Values estimated by a neural network.

Compound  Symmetry  System  Method  DFT-r2SCAN adsorption energy of atomic oxygen [eV]
Ba3Bi2InO9  Imm2  (010) surface  ML-r²SCAN  2.4